Predictions of a model fitted to DFT for materials that may not exist (not first-principles results)

Calculations on glassy Co0.81Zr0.13Mo0.06 with ML-r²SCAN (remark: a learned potential made the glass) yield a formation energy of 0.05 eV/atom.